Values estimated by a neural network for real and hypothetical materials:

We ran ML-r2SCAN meta-GGA on Ba2HfSiSe6 in P1 and found that its electronic part of the relative permittivity at the r²SCAN level is 6.31.
We ran ML-r²SCAN+rVV10 with HSE06 band edges on a monoclinic tantalum diantimonide (20-1)/rhombohedral RbLaS2(0001) stack (remark: this method failed a lab check) and found that its n-SBH is 3.07 eV.